Calculated results with some random noise added

When Al migration by the interstitial mechanism in LiTaO3 (R3c) (rhombohedral, charge +3) is calculated with approximate HSE06, the activation energy for migration (within the (0 0 1) plane) is 2.32 eV.
We ran approximate HSE06 on one Sr atom in place of a host Hf atom with Ta substituting for Hf as its nearest neighbour in polar orthorhombic HfO2 (remark: some electrons of Sr_Hf–Ta_Hf(-4) may be the host's own; some electrons of Sr_Hf–Ta_Hf(-5) may be the host's own; Sr_Hf–Ta_Hf(-5) may not be converged) and found that its transition level above valence band (-4/-5) is 5.63 eV.
We ran approximate HSE06 on the first-neighbour pair formed by the In-on-Ga substitution and the P-on-N substitution in wurtzite GaN and found that its pair binding energy (In_Ga(0) + P_N(+1) → In_Ga–P_N(+1)) is -0.38 eV.
When mobile interstitial Na [+1] in β-Si3N4 is calculated with approximate r2SCAN, the hopping barrier for long-range diffusion (along [0 0 1]) is 0.5 eV.